{"formula": "orthorhombic GdIr₂B₂", "sg": "Fddd, orthorhombic", "xc": "ML-r2SCAN", "elastic constant (C33) [GPa]": 287}
{"formula": "monoclinic Ba₃Au₂I₅Br₃", "sg": "P2₁/c, monoclinic", "xc": "ML-r2SCAN+rVV10", "elastic constant (C33) [GPa]": 40}
{"formula": "tetragonal K₂PtCl₄", "sg": "P4/mmm, tetragonal", "xc": "ML-r2SCAN+rVV10", "elastic constant (C33) [GPa]": 32}
{"formula": "Ba2Cu3La2", "sg": "C2/m", "xc": "ML-r2SCAN", "elastic constant (C33) [GPa]": 37}
{"formula": "triclinic Tl₂PdRuF₈", "sg": "P1̄, triclinic", "xc": "ML-r2SCAN", "elastic constant (C33) [GPa]": 42}
{"formula": "monoclinic Nb₈V₂Fe₃CoNi₆", "sg": "P2₁/m, monoclinic", "xc": "ML-r2SCAN", "elastic constant (C33) [GPa]": 286}
{"formula": "hexagonal BaSr₂Ga₂Al₃", "sg": "P6₃/mmc, hexagonal", "xc": "ML-r2SCAN", "elastic constant (C33) [GPa]": 87}
{"formula": "Sr2Sc2O5", "sg": "P4/mmm", "xc": "ML-r2SCAN", "elastic constant (C33) [GPa]": 190}
{"formula": "orthorhombic CsSc₃F₁₀", "sg": "Pmma, orthorhombic", "xc": "ML-r2SCAN", "elastic constant (C33) [GPa]": 104}
{"formula": "tetragonal Ba₂La₂Si₆Pd₇", "sg": "I4̄2m, tetragonal", "xc": "ML-r2SCAN", "elastic constant (C33) [GPa]": 130}
{"formula": "Y2ScCSb", "sg": "P4/mmm", "xc": "ML-r2SCAN", "elastic constant (C33) [GPa]": 203}
{"formula": "monoclinic Zr₈PS₆", "sg": "P2₁/m, monoclinic", "xc": "ML-r2SCAN+rVV10", "elastic constant (C33) [GPa]": 191}